Surrogate-model predictions for materials that may not exist (not simulated directly).

formula; symmetry; case; functional; remark; result
La1 Sr2 Zn1; P4mm, tetragonal; -; ML-DFT (r2SCAN); -; universal anisotropy index (5G_V/G_R + K_V/K_R − 6) 0.30
Fe2 Ge5 Lu5; P-62m, hexagonal; -; ML-DFT (r2SCAN); -; lowest free-carrier plasma energy 1.37 eV
Ta3NbN6; P63/mcm; -; ML-DFT (r2SCAN); probably metallic, and in good metals electrons carry most of the heat; minimum lattice thermal conductivity 1.59 W/(m·K)
Sr-terminated SrZrO3 (010)/Tl (0001) interface; -; -; ML-r2SCAN+rVV10; this method failed a lab check; metal–substrate work of adhesion W_a (not exceeding 2σ_metal) 0.57 J/m2
C3 Y4; R-3m, rhombohedral; -; ML-r2SCAN+rVV10; -; −ε′/ε″ (633 nm) 0.03
Cd1 Ru1 Tc5; P21/m, monoclinic; -; ML-DFT (r2SCAN); -; total DOS at the Fermi energy 0.71 per eV per atom
CoRhZnAl; F-43m; -; ML-DFT (r2SCAN); -; ε″(633 nm) 20.2
Cs1 F1 O3 S1; C2/m, monoclinic; -; ML-r2SCAN+rVV10; -; highest Γ-point LO phonon wavenumber 1344 cm^-1
Zr2Sc2Nb16CoAg; P-1; -; ML-DFT (r2SCAN); -; Im ε_inter at ħω = 0.75 eV 87
FeP4; P21/c; C on P's site; ML-r2SCAN with HSE06 band edges; further charges may be stable; acceptor level (-/0) below E_c 1.12 eV
VCrPt6; P-6m2; -; ML-DFT (r2SCAN); -; ρ_0λ product 11.8 ×10⁻¹⁶ Ω m²
Ga1 La6 O18 Sr6 Y1; R-3, rhombohedral; -; ML-DFT (r2SCAN); -; phonon cut-off frequency ν_max 597 cm^-1